# Predictions of a model fitted to DFT (not first-principles results)

Formula; Symmetry; System; Theory; Remark; Result
orthorhombic Ni3BeO4; Pmn2_1; Be-on-Ni antisite defect (BeNi), optimal growth conditions for forming the defect; ML-r²SCAN with HSE06 band edges; further charges may be stable; formation energy at the VBM for charge state 0 0.35 eV
orthorhombic Ca2CuSi; Amm2; -; ML-DFT-r2SCAN; -; ε_2^inter(1.25 eV) 15.6